Estimated by a model fitted to DFT

Al on Zn's site next to Ge on Zn's site in wurtzite ZnO was studied in ML-predicted HSE06, where its binding energy (positive if they attract) (Al_Zn(+1) + Ge_Zn(+1) → Al_Zn–Ge_Zn(+2)) equals -0.58 eV.
Within ML-HSE06, the Be_In-Si_In complex in bixbyite In2O3 is found to have a binding energy (positive if they attract) (Be_In(0) + Si_In(+1) → Be_In–Si_In(+1)) of 0.72 eV.
Within ML-estimated HSE06, interstitial Cu next to interstitial N in silicon is found to have a binding energy (positive if they attract) (Fermi level at the conduction band's bottom) of 1.37 eV.
A complex of the Ni interstitial and the C-on-Ti substitution at nearest-neighbour separation in rutile TiO2 was studied in estimated HSE06, where its binding energy (Fermi level at mid-gap) equals 0.91 eV.